Neural-network predictions for real and hypothetical materials

SrCaCu2Al4 (space group Amm2, #38) by ML-r²SCAN -> shear modulus G 41.1 GPa
Si(110) with a MnPd(110) overlayer by ML-r²SCAN+rVV10 (remark: this method failed a lab check) -> work of interfacial separation 2.87 J m-2
MgAl2 (space group P-3) by ML-r²SCAN -> formation energy 0.02 eV atom⁻¹
Al4CuAs3O15 (space group C2/c, #15) by ML-HSE06, on the structure from r²SCAN+U -> ε_inf 3.11